Surrogate-model predictions

- 3C-SiC, nearest-neighbor pair of interstitial Ni and a missing Si atom: estimated HSE06 binding energy for all-neutral constituents 2.7 eV
- monoclinic HfO2, C_O-Mn_Hf complex: estimated HSE06 binding energy with the Fermi level at mid-gap 3.25 eV
- monoclinic ZrO2 in P21/c, Lu on Zr's site next to Zn on Zr's site: surrogate HSE06 binding energy (Fermi level at the conduction band's bottom) -0.22 eV